Machine-learning estimates for possibly hypothetical materials

Zr2CuAu3Al2 (P3m1) | ML-r2SCAN meta-GGA | DOS at the Fermi level 0.44 per eV per atom
WMoS$_4$ (P$\bar{6}$m2, No. 187), Er$_{W}$, at the allowed chemical potentials that minimize its formation energy | ML-r2SCAN+rVV10 with HSE06 band edges (remark: further charges may be stable) | E$_{form}$ at the VBM (q = 0) 4.1 eV